Estimates from a network trained on simulations for known or invented materials (not simulated directly).

When the LiAu₂Sn(100) surface [Pmmn] is calculated with ML-DFT-r2SCAN, the work function is 4.26 eV.
We ran ML-r2SCAN+rVV10 on the (104) surface of BaRhTi2 [I4/mmm] and found that its work function is 2.74 eV.
We ran ML-DFT-r2SCAN on the Fe₂Mg(101) surface [I4/mmm] and found that its work function is 3.60 eV.
We ran ML-DFT-r2SCAN on the Mg₂CuRh₃(011̄5) surface [R3̄m] and found that its work function is 4.30 eV.
We ran ML-DFT-r2SCAN on the RuCoB(010) surface [Fmmm] and found that its work function is 4.87 eV.
When the TbSn₄TeAs₄(001) surface [I4/mmm] is calculated with ML-DFT-r2SCAN, the work function is 4.67 eV.
We ran ML-DFT-r2SCAN on the Sn₃AlC₄(121) surface [Immm] and found that its work function is 4.45 eV.
When the BaOs₂RhIrB₄(112̄0) surface [P6₃mc] is calculated with ML-DFT-r2SCAN, the work function is 3.43 eV.
When the YBe₂(311) surface [Fd3̄m] is calculated with ML-DFT-r2SCAN, the work function is 3.14 eV.
We ran ML-DFT-PBEsol on the Ti₅Ge₄(111) surface [Pnma] and found that its work function is 4.26 eV.
When the La₃Ni₃Ge₂PC₃(100) surface [P4/nmm] is calculated with ML-DFT-r2SCAN, the work function is 3.42 eV.
We ran ML-r2SCAN+rVV10 on the Dy₅Ru₂Bi(211) surface [I4/mcm] and found that its work function is 3.15 eV.